At the ML-r2SCAN+rVV10 level, SSb5Y6 (C2/m, No. 12) shows an estimated band gap of 0.0 eV.